Source of all values: a machine-learned model estimating the named method's output, not calculations or measurements. Some random noise has been added.

Q: What is the ML-estimated HSE06 pairing energy (isolated neutral defects minus neutral pair, positive if bound) for one Re atom in place of a host Ge atom next to Y on the Ge sublattice in SiGe, ordered as zinc blende (the real alloy is random)? A: 1.1 eV.
As for the nearest-neighbour configuration of Na at an interstitial site and the In_Mg substitutional defect in rock-salt MgO, the neutral-pair binding energy with ML-estimated HSE06 comes out at 0.81 eV.
The ML-estimated r2SCAN prediction for the impurity-modified work of separation of rhombohedral perovskite-type LaAlO3(11-20) covered first with 8.7e14 N atoms per square centimetre and then with V(110) (remark: not checked against measurements) is 2.6 J/m².
Within the ML-estimated HSE06 approximation, the capture energy (drop in energy on adding one neutral interstitial to the neutral cluster) for the complex formed when a single B interstitial joins a monovacancy with two S substituted in its first shell in Si takes the value about 3.64 eV.
The short answer is that the ML-estimated HSE06 full dissociation energy (cost of separating the cluster into a vacancy and individual dopants, all neutral) for a cluster of one C and one P substituted next to a vacancy in Ge (Fd-3m) is 1.9 eV.
For a system consisting of Ti-ended TiB2(0001) (aluminium diboride structure) covered first with Cr at an areal density of 9.8 nm^-2 and then with Cu(111) (remark: this method has passed no lab check, and failed one on pairs that react), the ML-estimated r2SCAN+rVV10 relaxed separation work (lower of the values for leaving the impurity on the film or on the substrate) is 3.7 J/m².
With exchange and correlation described by ML-estimated HSE06, the binding energy of the added interstitial for the complex formed when an interstitial S atom joins a monovacancy with three C substituted in its first shell in germanium (remark: all defects neutral) is 3.8 eV.
With exchange and correlation described by ML-estimated HSE06, the pair dissociation energy (energy needed to split the neutral pair into isolated neutral defects) for the Pt_i defect and the B interstitial in adjacent positions in the fluorite CaF2 lattice is 3.98 eV.
At the ML-estimated HSE06 level, the binding energy (energy released when two neutral defects form a neutral pair) for the nearest-neighbour configuration of the Ti monovacancy and Sn at a site normally held by Sr in SrTiO3 (I4/mcm) is 4.56 eV.
Using ML-estimated HSE06, we find that the binding energy (separated minus paired, all defects neutral) for the 1NN complex of Zn substituting for Si with the Zr_i defect in 3C-SiC is 4.35 eV.
Result for germanium containing In on the Ge sublattice and substitutional N as nearest neighbours, ML-estimated HSE06 level, pair binding energy (neutral charge states, negative if unbound): 1.8 eV.
If you need the work of separation after relaxation for Ir(111) deposited over 11.6 atoms of P per square nanometre on OsO2(110) (rutile structure) (remark: not checked against measurements), ML-estimated r2SCAN gives about 1.19 J/m².
As for substitutional Si on the Zn site next to the Pt_i defect in ZnSe, the neutral-pair binding energy (positive when the pair is more stable than its separate neutral parts) with ML-estimated HSE06 comes out at 1.5 eV.
Note that the ML-estimated HSE06 total cluster binding energy for the vacancy-centred CMg3V cluster in Si (remark: all defects neutral) is 4.5 eV.
Density functional theory with ML-estimated HSE06 puts the pairwise binding energy for the Ba_Ge substitutional defect directly beside substitutional vanadium on the Ge site in SiGe (F-43m) (remark: all defects neutral) at about 2.39 eV.
In the case of Zr (hcp) on Ge(001) with the H interstitial at the interface (remark: an idealized interface), the dopant segregation energy (best interface site relative to the semiconductor interior, negative if the interface is preferred) from ML-estimated r2SCAN is about -1.5 eV.
